ML estimates for materials that may not exist.

Mg3N6Te2 (C2/m), (001) surface
functional: ML-r2SCAN+rVV10
valence band maximum below the vacuum level: 5.16 eV

amorphous Si59Al25C16 oxide
functional: ML-r2SCAN+rVV10
remark: a learned potential made the glass
mass density: 2.34 g/cm3

BaCa(CO3)2 (barium calcium carbonate) (P21/m, no. 11), N incorporated on the O sublattice (NO)
functional: ML-r2SCAN with HSE06 band edges
remark: further charges may be stable
acceptor ionization energy (-1/0): 2.69 eV

ZrAuAl (F-43m, no. 216)
functional: ML-r²SCAN
electron band mass: 0.46 mₑ

Ti4InO2 (P-3m1, no. 164), (10-11)-oriented surface
functional: ML-r²SCAN
surface energy σ: 1.43 J m⁻²

monoclinic La2Si2O7(100) on top of zinc-blende AlN(110)
functional: ML-r2SCAN+rVV10 with HSE06 band edges
Ev(La2Si2O7) - Ev(AlN): -1.44 eV

Al0.0625Ga0.9375As0.375P0.625/Al0.3125Ga0.6875As0.625Sb0.375 heterojunction on GaAs(110)
functional: ML-HSE06 with spin–orbit coupling
remark: this method failed a lab check
Ec(Al0.3125Ga0.6875As0.625Sb0.375) - Ec(Al0.0625Ga0.9375As0.375P0.625): 0.00 eV

tetragonal FePt(001)/monoclinic Y2SiO5(20-1), lattice match 3
functional: ML-r2SCAN+rVV10 with HSE06 band edges
remark: this method failed a lab check
ΦBn: 2.15 eV